Surrogate-model predictions

When the Fe(i)–Ga(Ge) complex in zinc-blende Si0.5Ge0.5 (compositionally ordered alloy) is calculated with estimated HSE06, the E_bind (positive = bound) for Ga(Ge)′ + Fe(i)• + h⁺ ⇌ (Ga(Ge)-Fe(i))• is 0.57 eV.
We ran surrogate HSE06 on Lu on Al's site next to Se on O's site in alpha-Al2O3 in R-3c and found that its E_bind (positive = bound) for Lu(Al)× + Se(O)× ⇌ (Lu(Al)-Se(O))× is 0.1 eV.
When Zn on Ge's site next to a vacancy of Ge in diamond-cubic Ge in Fd-3m is calculated with ML-estimated HSE06, the E_bind (positive = bound) for neutral pair from neutral constituents is 1.34 eV.
We ran ML-predicted HSE06 on a vacancy of P next to interstitial N in zinc-blende InP in F-43m and found that its E_bind (positive = bound) for neutral pair from neutral constituents is 2.43 eV.
We ran ML-predicted HSE06 on the Ga(i)–Lu(Ga) complex in monoclinic gallium oxide and found that its E_bind (positive = bound) for Lu(Ga)× + Ga(i)••• ⇌ (Lu(Ga)-Ga(i))••• is 0.3 eV.
When Al on Ga's site next to Zr on Ga's site in wurtzite GaN in P63mc is calculated with estimated HSE06, the E_bind (positive = bound) for Al(Ga)× + Zr(Ga)• ⇌ (Al(Ga)-Zr(Ga))• is 0.01 eV.
We ran surrogate HSE06 on the Cl(i)–Sn(Ga) complex in cubic gallium phosphide and found that its E_bind (positive = bound) for neutral pair from neutral constituents is 1.59 eV.
We ran surrogate HSE06 on the V(Si)–Ag(Si) complex in diamond cubic silicon and found that its E_bind (positive = bound) for Fermi energy at the conduction band edge is 2.84 eV.